Estimates for ideal, clean interfaces

Calculations on Fd-3m YPt2(110) on Pm-3m PrHg(110) with ML-r²SCAN+rVV10 yield a work of separation of 2.82 J/m².
With ML-r²SCAN+rVV10, we obtain for the interface between Cu (001) and GeO2 (101) (rutile structure) (remark: this method failed a lab check: a work of adhesion's change between two substrates) a work of separation of 1.68 J/m².